compound & space group & method & predicted energy band gap [eV] \\
\hline
Sn2SiO4 & P42/mbc & ML-HSE & 2.3 \\
Cs$_{3}$RbTc$_{2}$O$_{8}$ & C2/m, #12 & ML-HSE & 1.6 \\
SrCaTiSnO$_{6}$ & P$\bar{1}$, #2 & ML-HSE & 4.8 \\
Bi28H22Cl8O6 & P-1 & ML-HSE & 0.2 \\
LiAg$_{4}$Cd$_{7}$Pb$_{4}$Te$_{16}$ & I$\bar{4}$, #82 & ML-HSEsol & 0.0 \\
(YH3OH)2C4O4Y10·H2O & P-1 & ML-HSE & 1.9 \\
K$_{3}$O$_{8}$Rb & I4/mmm & ML-HSE & 1.4 \\
Be$_{6}$Cd$_{4}$Te$_{5}$Se$_{5}$ & C2, #5 & ML-HSE & 2.7 \\
WSeS & R3m & ML-HSE & 1.4 \\
SrAlTaO$_{5}$ & P2$_{1}$, #4 & ML-HSE & 5.4 \\
PbSrFe$_{2}$O$_{6}$ & R3, #146 & ML-HSE & 2.2 \\
Mg$_{6}$TiZn$_{5}$Si$_{2}$Pd$_{3}$ & I$\bar{4}$m2, #119 & ML-HSE & 0.0 \\
Pu(NH$_{2}$)$_{2}$F$_{2}$ & C2/m, #12 & ML-HSE & 3.0 \\
Ag$_{2}$GaBO$_{4}$ & Pmn2$_{1}$, #31 & ML-HSE & 1.9 \\
Ba7Sc7F34 & C2/m & ML-HSE & 0.1 \\
MgSn$_{8}$Te$_{7}$Se$_{2}$ & Imm2, #44 & ML-HSE & 0.2 \\
Gd3Sc2Ta15O45 & C2/m & ML-HSE & 4.8 \\
La$_{4}$Te$_{9}$N$_{3}$ & Cmcm, #63 & ML-HSE & 0.0 \\
Na$_{3}$Li$_{6}$CaMg$_{2}$P$_{5}$ & Cmcm, #63 & ML-HSE & 2.2 \\
AgCdGaS3 & Cm & ML-GW (G0W0 from r2SCAN) & 1.7 \\
Sr2Ga3P2Se9 & R-3 & ML-G0W0 with spin-orbit coupling & 2.5 \\
LiYGe & F-43m & ML-HSE & 0.7 \\
Br3 Gd1 I3 Na3 & R3 & ML-HSE & 4.4 \\
KAlO2 & Pna21 & ML-GW (G0W0 from r2SCAN) & 7.1 \\